Machine-learning estimates, not calculations

{"formula": "monoclinic ZrO2", "sg": "P21/c", "case": "Ni on Zr's site next to Sr on Zr's site", "xc": "ML-predicted HSE06", "remark": "shallow levels aren't counted", "transition level below conduction band (0/-2) [eV]": 3.76}
{"formula": "alpha-Al₂O₃", "case": "La(Al)–W(Al) complex", "xc": "ML-estimated HSE06", "binding energy (positive if they attract) (between neutral defects) [eV]": 0.29}
{"formula": "WSe2", "sg": "P63/mmc", "case": "Ru migration by the interstitial mechanism, bulk 2H, charge 0", "xc": "ML-predicted r²SCAN", "migration barrier [eV]": 1.42}
{"formula": "monoclinic HfO₂", "case": "N(O)–V(Hf) complex", "xc": "ML-estimated HSE06", "binding energy (positive if they attract) (N_O(-1) + v_Hf(-1) → N_O–v_Hf(-2)) [eV]": 2.39}
{"formula": "zinc-blende GaP", "case": "Brᵢ migration, singly positive", "xc": "surrogate HSE06", "migration barrier [eV]": 1.31}
{"formula": "alpha-quartz SiO2", "sg": "P3221", "case": "S on O's site next to Si on O's site", "xc": "estimated HSE06", "binding energy (positive if they attract) (S_O(0) + Si_O(-2) → S_O–Si_O(-2)) [eV]": 1.07}
{"formula": "wurtzite GaN", "case": "Liᵢ–Nᵢ complex", "xc": "ML-estimated HSE06", "remark": "shallow levels aren't counted", "transition level above valence band (+2/+1) [eV]": 1.11}
{"formula": "cubic diamond (C)", "case": "B(C)–Si(C) complex", "xc": "surrogate HSE06", "binding energy (positive if they attract) (B_C(-1) + Si_C(0) → B_C–Si_C(-1)) [eV]": -1.37}
{"formula": "3C-SiC", "sg": "F-43m", "case": "P on Si's site next to S on C's site", "xc": "estimated HSE06", "binding energy (positive if they attract) (Fermi level at the valence band's top) [eV]": -1.47}
{"formula": "w-AlN", "case": "I(N)–Nᵢ complex", "xc": "ML-HSE06", "remark": "shallow levels aren't counted", "transition level above valence band (+2/+1) [eV]": 0.87}
{"formula": "ZrHfO₄", "sg": "Pc", "case": "C(Hf)–Ge(Hf) complex, an ordered alloy", "xc": "ML-predicted HSE06", "binding energy (positive if they attract) (C_Hf(0) + Ge_Hf(-2) → C_Hf–Ge_Hf(-2)) [eV]": 1.11}
{"formula": "rutile TiO₂", "case": "Cᵢ–Coᵢ complex", "xc": "surrogate HSE06", "binding energy (positive if they attract) (C_i(+4) + Co_i(+1) → C_i–Co_i(+5)) [eV]": 0.17}
{"formula": "bixbyite In₂O₃", "case": "Mo(In)–Si(In) complex", "xc": "ML-HSE06", "remark": "shallow levels aren't counted", "transition level above valence band (+3/+2) [eV]": 2.28}
{"formula": "MgO", "sg": "Fm-3m", "case": "B on Mg's site next to interstitial N", "xc": "surrogate HSE06", "binding energy (positive if they attract) (B_Mg(+1) + N_i(+2) → B_Mg–N_i(+3)) [eV]": 1.62}
{"formula": "fluorite-type NiSi₂", "case": "migration of the Sn(Si)–V(Si) pair", "xc": "ML-r²SCAN", "migration barrier [eV]": 1.84}
{"formula": "zinc-blende CdTe", "sg": "F4̄3m", "case": "I(Te)–Y(Cd) complex", "xc": "surrogate HSE06", "binding energy (positive if they attract) (Fermi level at mid-gap) [eV]": -0.25}
{"formula": "diamond cubic Si", "sg": "Fd3̄m", "case": "Re(Si)–Feᵢ complex", "xc": "surrogate HSE06", "remark": "shallow levels aren't counted", "transition level above valence band (+1/0) [eV]": 0.92}
{"formula": "InGaZnO4", "sg": "P2/m", "case": "vacancy of In next to interstitial O, an ordered alloy", "xc": "ML-HSE06", "remark": "shallow levels aren't counted", "transition level above valence band (-2/-3) [eV]": 2.38}
{"formula": "hexagonal BN", "case": "Al(B)–W(B) complex", "xc": "ML-estimated HSE06", "binding energy (positive if they attract) (Fermi level at the conduction band's bottom) [eV]": 0.44}
{"formula": "2H-MoS₂", "case": "Na(Mo)–P(Mo) complex", "xc": "ML-HSE06", "remark": "shallow levels aren't counted", "transition level above valence band (-2/-3) [eV]": 1.13}
{"formula": "cubic InP", "sg": "F4̄3m", "case": "Cd(In)–Li(In) complex", "xc": "surrogate HSE06", "remark": "shallow levels aren't counted", "transition level above valence band (-1/-2) [eV]": 0.52}
{"formula": "Y3Al5O12", "sg": "Ia-3d", "case": "Ga migration by the interstitial mechanism, garnet, charge +3", "xc": "ML-predicted HSE06", "migration barrier [eV]": 0.9}